Read every value below as a machine-learned estimate of what the stated method would give, not as a calculation or measurement. Some random noise has been added.

Within estimated HSE06, the binding energy (positive if they attract) (between neutral defects) for the Ag-Li pair (Ag_Si–Li_Ge) in zinc-blende SiGe (F-43m, ordered alloy) comes to 1.7 eV.
With exchange and correlation described by estimated HSE06, the binding energy (positive if they attract) (between neutral defects) for a Fe–Hf defect pair (Fe_i–Hf_Ge) in α-Ge is about 1.09 eV.
This section concerns a Zn interstitial defect next to a N interstitial defect in zincblende SiGe (chemically ordered alloy), whose E_bind (neutral defects, isolated defects minus complex) in estimated HSE06 is about 2.1 eV.
For a system consisting of Ta(i)-Zn(Ge) in diamond-cubic Ge (No. 227), the estimated HSE06 binding energy (positive if they attract) (between neutral defects) is about 1.51 eV.
Based on estimated HSE06, the binding energy of the added interstitial for Al at an interstitial site held at a monovacancy with four Be substituted in its first shell in diamond-cubic Ge (Fd-3m) (remark: all defects neutral) is estimated at about 3.03 eV.
The short answer is that the estimated HSE06 binding energy (positive if they attract) (between neutral defects) for the V$_{\mathrm{Ge}}$–Re$_{\mathrm{Ge}}$ center in germanium is 1.77 eV.
As for diamond-cubic Ge (Fd-3m) containing F at an interstitial site attached to the vacancy-dopant cluster P2V (remark: all defects neutral), the binding energy of the added interstitial with estimated HSE06 comes out at 1.90 eV.
When a Ta_Ge-F_Ge pair in germanium is treated with estimated HSE06, the binding energy (positive if they attract) (between neutral defects) is 2.10 eV.
Within estimated HSE06, the total binding energy (energy released on assembling the neutral cluster from isolated neutral defects) for a complex of one vacancy and two As on adjoining lattice sites in Si comes to 3.28 eV.
In the estimated HSE06 description of the complex formed by interstitial vanadium and interstitial chromium in silicon-I, the binding energy E_b (neutral defects, energy cost of separating the pair) is 1.15 eV.
When As on Ge's site next to interstitial S in diamond-cubic Ge (Fd-3m) is treated with estimated HSE06, the binding energy of the complex (energy released on pairing) for neutral pair from neutral constituents is 0.83 eV.
Turning to a substitutional strontium atom adjacent to a palladium interstitial defect in diamond-cubic germanium, the estimated HSE06 binding energy Eb (energy released on pairing) for neutral pair from neutral constituents amounts to about 2.3 eV.
[estimated HSE06] The incremental interstitial binding energy for α-germanium containing the Cr interstitial attached to a vacancy with three Se on neighbouring lattice sites (remark: all defects neutral) is 1.40 eV.
Density functional theory with estimated HSE06 puts the association energy (neutral defects, isolated defects minus complex) for a H-for-Si substitution paired with an As-for-Si substitution (H(Si)–As(Si)) in zinc blende SiGe (F-43m, compositionally ordered alloy) at 1.3 eV.
Estimated HSE06 puts the attachment energy (one extra neutral interstitial joining a neutral cluster, positive if bound) for a vacant site bordered by two Se in substitutional positions in diamond cubic Si (Fd-3m) with an interstitial N atom attached at 3.2 eV.
In the case of a defect pair of an In dopant on a Ge site and Mn at an interstitial site in zinc-blende Si₀.₅Ge₀.₅ (ordered alloy), the pair binding energy (neutral defects, positive means attraction) from estimated HSE06 is 1.2 eV.
